Predictions of a model fitted to DFT for materials that may not exist.

Calculations on Sc3NiPt2 (space group P-3m1) with ML-DFT (r2SCAN) yield a stiffness coefficient c44 of 44 GPa.
With ML-DFT (r2SCAN), we obtain for SrRh2GeSi (space group I4mm) a stiffness coefficient c11 of 215 GPa.
With ML-DFT (r2SCAN), we obtain for Mg2CrPd9 (space group #123) an rms electron group velocity at E_F of 2.6 ×10⁵ m/s.
Calculations on V6CrRh (space group #200) with ML-DFT (r2SCAN) yield a highest spin moment in any atom-centred sphere of 1.6 μB.
Calculations on VCrCoC (space group #38) with ML-DFT (r2SCAN) yield a longitudinal sound velocity of 7.5 km s⁻¹.
With ML-DFT (r2SCAN), we obtain for Hf5Pd4 (space group P63/mcm) a color coordinate L* of 78.
With ML-DFT (r2SCAN), we obtain for Ca2Zn6In (space group #164) a mean atomic volume of 19 Å³/atom.
Calculations on CaSiGe2 (space group #63) with ML-DFT (r2SCAN) yield a ρλ product along the best axis of 11 ×10⁻¹⁶ Ω m².
With ML-r²SCAN+rVV10, we obtain for Ca3Pu3Au4Br8 (space group #123) a ρλ product along the best axis of 56 ×10⁻¹⁶ Ω m².
Calculations on the I-42d AgGaTe2(103)/F-43m CdTe(110) heterointerface with ML-r²SCAN+rVV10 with HSE06 band edges yield a CBO (AgGaTe2 − CdTe) of 0.1 eV.
With ML-DFT (r2SCAN), we obtain for RaPd3P2 (space group #12) an imaginary part of the interband dielectric function at 1.25 eV of 22.
Calculations on YAgCdF6 (space group #174) with ML-DFT (r2SCAN) yield a mean atomic volume of 13 Å³/atom.